Task: estimate the ML model of the study of a defect (r2SCAN+rVV10, against HSE06's band edges, with one trapped carrier's self-interaction removed) result for F on Cl's site in Rb2TaSCl5 (I4mm) (remark: further charges may be stable).
Answer: defect formation energy E_f (EF at midgap, most favorable chemical potentials) 0.28 eV

Task: estimate the ML model of the study of a defect (r2SCAN+rVV10, against HSE06's band edges, with one trapped carrier's self-interaction removed) result for an Ag atom occupying a Zn lattice site in Mg2ZnSeTe2 (Cmc21, #36) (remark: further charges may be stable).
Answer: defect formation energy E_f (EF at midgap, most favorable chemical potentials) 0.21 eV

Task: estimate the ML-r2SCAN with HSE06 band edges result for a La atom occupying a Ba lattice site in BaNbPO6 (P-31c, #163) (at the allowed chemical potentials that minimize its formation energy) (remark: further charges may be stable).
Answer: energy of defect formation with the Fermi level at the gap centre -0.84 eV

Task: estimate the ML-r2SCAN with HSE06 band edges result for Na on Se's site in NaDySe2 (R-3m) (in the growth that favours it most) (remark: further charges may be stable).
Answer: energy of defect formation with the Fermi level at the gap centre 0.73 eV

Q: What does ML-r2SCAN with HSE06 band edges give for a F atom occupying an O lattice site in tin dioxide (Pbcn, #60) (at the allowed chemical potentials that minimize its formation energy) (remark: further charges may be stable)?
A: The energy of defect formation with the Fermi level at the gap centre is -1.27 eV.

Q: What does ML-r2SCAN with HSE06 band edges give for a missing La atom in LaInTeO6 (P-31c, #163) (at the allowed chemical potentials that minimize its formation energy) (remark: further charges may be stable)?
A: The energy of defect formation with the Fermi level at the gap centre is 4.37 eV.

Q: What does ML-r2SCAN with HSE06 band edges give for a Gd atom occupying a Ca lattice site in CaMgGe (Pnma, #62) (at the allowed chemical potentials that minimize its formation energy) (remark: further charges may be stable)?
A: The energy of defect formation with the Fermi level at the gap centre is 0.17 eV.

Q: What does an ML model of the study of a defect (r2SCAN, against HSE06's band edges) give for a Li interstitial in zinc metastannate (R3c, #161) (remark: further charges may be stable)?
A: The defect formation energy E_f (EF at midgap, most favorable chemical potentials) is -0.48 eV.

Task: estimate the ML-r2SCAN with HSE06 band edges result for a H interstitial in gallium oxide (C2/m, #12) (at the allowed chemical potentials that minimize its formation energy) (remark: further charges may be stable).
Answer: energy of defect formation with the Fermi level at the gap centre -0.03 eV

Task: estimate the ML model of the study of a defect (r2SCAN+rVV10, against HSE06's band edges, with one trapped carrier's self-interaction removed) result for an Ag atom occupying an In lattice site in Ba4In2S2Se5 (P4/mbm, #127) (remark: further charges may be stable).
Answer: defect formation energy E_f (EF at midgap, most favorable chemical potentials) 0.34 eV

Task: estimate the ML-r2SCAN with HSE06 band edges result for interstitial O in TlCuO (I4/mmm) (in the growth that favours it most) (remark: further charges may be stable).
Answer: energy of defect formation with the Fermi level at the gap centre 0.95 eV

Task: estimate the ML-r2SCAN with HSE06 band edges result for a Zr atom occupying an In lattice site in In2Hf2O5Se2 (I4/mmm, #139) (at the allowed chemical potentials that minimize its formation energy) (remark: further charges may be stable).
Answer: energy of defect formation with the Fermi level at the gap centre 0.75 eV

Task: estimate the ML-r2SCAN with HSE06 band edges result for O vacancy in BaCa2(SiO3)2F2 (Cmcm) (in the growth that favours it most) (remark: further charges may be stable).
Answer: energy of defect formation with the Fermi level at the gap centre 1.05 eV

Task: estimate the ML-r2SCAN with HSE06 band edges result for a H interstitial in MgSiAsP (Cc, #9) (at the allowed chemical potentials that minimize its formation energy) (remark: further charges may be stable).
Answer: energy of defect formation with the Fermi level at the gap centre 1.47 eV

Task: estimate the ML-r2SCAN with HSE06 band edges result for a Ni atom occupying an Y lattice site in Y2ZnS4 (Pnma, #62) (at the allowed chemical potentials that minimize its formation energy) (remark: further charges may be stable).
Answer: energy of defect formation with the Fermi level at the gap centre 1.06 eV

Q: What does an ML model of the study of a defect (r2SCAN, against HSE06's band edges, with one trapped carrier's self-interaction removed) give for a Ni interstitial in YTm3O6 (C2/c, #15) (remark: further charges may be stable)?
A: The defect formation energy E_f (EF at midgap, most favorable chemical potentials) is 2.56 eV.

Task: estimate the ML-r2SCAN+rVV10 with HSE06 band edges result for an O atom occupying a Se lattice site in BiAl2Se4 (P4/nnc, #126) (at the allowed chemical potentials that minimize its formation energy) (remark: further charges may be stable).
Answer: energy of defect formation with the Fermi level at the gap centre 1.44 eV

Task: estimate the ML model of the study of a defect (r2SCAN, against HSE06's band edges) result for a Tb atom occupying a K lattice site in KBeCrS3 (Cmcm, #63) (remark: further charges may be stable).
Answer: defect formation energy E_f (EF at midgap, most favorable chemical potentials) 1.79 eV

Q: What does an ML model of the study of a defect (r2SCAN, against HSE06's band edges, with one trapped carrier's self-interaction removed) give for a Cs atom occupying a Ba lattice site in Ba3Te2O9 (P63/mmc, #194) (remark: further charges may be stable)?
A: The defect formation energy E_f (EF at midgap, most favorable chemical potentials) is 0.74 eV.

Task: estimate the ML-r2SCAN+rVV10 with HSE06 band edges result for Al on Zr's site in Zr3Cd2Se8 (C2/m) (in the growth that favours it most) (remark: further charges may be stable).
Answer: energy of defect formation with the Fermi level at the gap centre 0.65 eV

Q: What does ML-r2SCAN with HSE06 band edges give for an Al atom occupying a Si lattice site in beryllium silicon nitride (I-42d, #122) (at the allowed chemical potentials that minimize its formation energy) (remark: further charges may be stable)?
A: The energy of defect formation with the Fermi level at the gap centre is 0.99 eV.

Q: What does ML-r2SCAN+rVV10 with HSE06 band edges give for an Al atom occupying a Mg lattice site in Ba2MgBiSb (Cmc21, #36) (at the allowed chemical potentials that minimize its formation energy) (remark: further charges may be stable)?
A: The energy of defect formation with the Fermi level at the gap centre is 0.33 eV.

Task: estimate the ML model of the study of a defect (r2SCAN, against HSE06's band edges) result for a H interstitial in Sc3CrO6 (R-3, #148) (remark: further charges may be stable).
Answer: defect formation energy E_f (EF at midgap, most favorable chemical potentials) 1.49 eV

Q: What does an ML model of the study of a defect (r2SCAN+rVV10, against HSE06's band edges) give for a H interstitial in P4Te3S3 (Pmc21, #26) (remark: further charges may be stable)?
A: The defect formation energy E_f (EF at midgap, most favorable chemical potentials) is 0.86 eV.